# Learned estimates of DFT results for possibly hypothetical materials

When the RhTe$_{2}$/PtSe$_{2}$ monolayer junction is calculated with ML-r²SCAN+rVV10 with HSE06 band edges (remark: this method failed a lab check), the n-type Schottky barrier is 0.83 eV.
When Sr$_{2}$Au$_{2}$W (space group #71) is calculated with ML-DFT (r2SCAN), the modulus of rigidity is 25.6 GPa.
We ran ML-DFT (r2SCAN) on Y3MgInS7 (space group P63) and found that its estimated band gap is 2.55 eV.
When Zn$_{4}$TiO$_{5}$ (space group #14) is calculated with ML-r²SCAN+U, the ΔE$_{f}$ is -1.96 eV per atom.